barium titanate (11-20) [R3m]/dysprosium oxide (110) [Ia-3] junction
functional: ML-r2SCAN+rVV10
remark: this method failed a lab check
work of separation per unit area: 1.5 J/m²